Estimates for ideal, clean interfaces

Compound; Theory; Remark; Separation work [J/m^2]
hexagonal Mg(0001)/cubic Rb2PbCl6(111) stack; ML-predicted r²SCAN+rVV10; this method failed a lab check: work of separation; 1.72